Estimates, from a fitted model

Each compound, then its ML-estimated atomic volume [Å³]
BaSb2H2S5 = 22.8
CsS2O6 = 17.96
ReH5N5BrInO4 = 13.11
CoH5SPO5 = 9.93
KSb3Te4O16 = 14.96
Cs2HgCl3Br = 36.3
SrC6ON2H6I = 13.43
Lu2Al4O9 = 10.45
NiPb5Se4Cl4S12 = 24.9
Sr7Al2Se6F8 (C2/m, no. 12) = 20.4
SmMn3P4O12 = 12.52
Er10Al3Fe = 25.8
Al2Au5 = 16.31
CsLu3F10 = 15.01
CdBrH4O5F = 11.81
RhS = 14.80
NaNb3V3O12 = 11.09
CsSmSiSe4 = 30.7
SbI2NbF12 = 18.48
Ge2HfNa2O7 = 13.24
YC9I4N2Cl3F2 = 23.5
NiC6H8N2Br2 = 11.94
Ti6Co7O16 = 10.49
C11H4F3CsSe = 13.40
Eu2H2C = 16.70
KPCs2OCl6 = 30.3
K2La2ZnS5 = 26.8
Sr3GdBO6 = 14.59
Ba7Se2O2F5 = 24.4
Mg2IOSF8 = 15.72
HoMn0.04Au0.96 = 22.3
Li4Hf5O12 = 11.40